Approximate values from a learned model for real and hypothetical materials (not first-principles results):

Task: estimate the ML-r2SCAN result for SnGaZnAs3 (space group C2221, orthorhombic).
Answer: high-frequency dielectric constant ε_∞ (r2SCAN) 13

Task: estimate the ML-r2SCAN and r2SCAN+rVV10 result for NaTlS3 (space group Cm).
Answer: optical dielectric constant 6.2

Q: What does ML-r2SCAN+rVV10 and HSE06 give for Al3Zr2Gd3Ba9TeS21 (space group P42, tetragonal)?
A: The optical dielectric constant is 5.3.

Task: estimate the ML-r2SCAN result for MoSb2O6 (space group P21/c, monoclinic).
Answer: high-frequency dielectric constant ε_∞ (r2SCAN) 5.4

Task: estimate the ML-r2SCAN result for KSbSeS (space group P21/m, monoclinic).
Answer: high-frequency dielectric constant ε_∞ (r2SCAN) 6.7

Q: What does ML-r2SCAN+U and HSE06 give for FeCaNaF6 (space group P321, trigonal)?
A: The optical dielectric constant is 2.1.

Q: What does ML-r2SCAN give for WPb2SeO7 (space group Pm, monoclinic)?
A: The optical dielectric constant is 4.6.

Task: estimate the ML-r2SCAN and HSE06 result for Th2NiSe5 (space group C2/c, monoclinic).
Answer: optical dielectric constant 10

Task: estimate the ML-HSE06 result for Tl2FeF5 (space group P4/mmm).
Answer: optical dielectric constant 3.0

Task: estimate the ML-r2SCAN and r2SCAN+rVV10 result for SrSe (space group Fm-3m, cubic).
Answer: optical dielectric constant 4.7

Q: What does ML-r2SCAN and HSE06 give for NbO2F (space group R3)?
A: The optical dielectric constant is 3.6.

Task: estimate the ML-r2SCAN result for Y3Sr3N5 (space group P-1, triclinic).
Answer: high-frequency dielectric constant ε_∞ (r2SCAN) 6.4

Task: estimate the ML-r2SCAN result for TaMgBaN3 (space group Cmcm, orthorhombic).
Answer: optical dielectric constant 6.6

Task: estimate the ML-r2SCAN result for GdSmO3 (space group P-1, triclinic).
Answer: optical dielectric constant 4.1

Task: estimate the ML-HSE06, on the structure from r2SCAN result for Sr12Lu23InO48 (space group Cm).
Answer: optical dielectric constant 3.5

Q: What does ML-HSE06 give for AlLiGeS2O2 (space group P21/c, monoclinic)?
A: The optical dielectric constant is 3.4.

Task: estimate the ML-r2SCAN result for CdZn4S5 (space group Pnn2).
Answer: high-frequency dielectric constant ε_∞ (r2SCAN) 5.4

Task: estimate the ML-r2SCAN result for Ag2In2SiS6 (space group Cc).
Answer: high-frequency dielectric constant ε_∞ (r2SCAN) 5.9

Task: estimate the ML-HSE06 result for ErSO4F (space group P21/c).
Answer: optical dielectric constant 2.7

Task: estimate the ML-r2SCAN result for AgRuGeO4 (space group I-4).
Answer: optical dielectric constant 6.2

Task: estimate the ML-HSE06 result for CaTaF7 (space group P21/m).
Answer: optical dielectric constant 2.3

Task: estimate the ML-HSE06 result for Ca2Ti2O5(OH)2·H2O (space group Fdd2).
Answer: optical dielectric constant 3.3

Task: estimate the ML-HSE06 result for Ba2H3Br (space group I4/m).
Answer: optical dielectric constant 3.7

Task: estimate the ML-r2SCAN and r2SCAN+rVV10 result for Sr3SiRhPbSe7 (space group Pmm2, orthorhombic).
Answer: optical dielectric constant 7.9

Task: estimate the ML-r2SCAN+U and HSE06 result for SnCr2SeO8 (space group Cmmm, orthorhombic).
Answer: optical dielectric constant 4.7

Q: What does ML-r2SCAN give for Sn7K8GeH8 (space group P-4n2, tetragonal)?
A: The high-frequency dielectric constant ε_∞ (r2SCAN) is 6.7.

Task: estimate the ML-r2SCAN result for Bi8Ge5SiO24 (space group I-4, tetragonal).
Answer: high-frequency dielectric constant ε_∞ (r2SCAN) 4.6

Q: What does ML-r2SCAN give for CaLaMgTaO6 (space group P-1)?
A: The optical dielectric constant is 4.1.

Task: estimate the ML-r2SCAN result for AlBi3Sb2O11 (space group Aea2, orthorhombic).
Answer: optical dielectric constant 4.9

Task: estimate the ML-r2SCAN result for MgAl2Si2O8 (space group P21).
Answer: optical dielectric constant 2.3

Q: What does ML-r2SCAN and r2SCAN+rVV10 give for La4Te3Br6 (space group P3m1, trigonal)?
A: The optical dielectric constant is 5.5.

Q: What does ML-r2SCAN give for TiZrBi2O7 (space group P1, triclinic)?
A: The high-frequency dielectric constant ε_∞ (r2SCAN) is 5.6.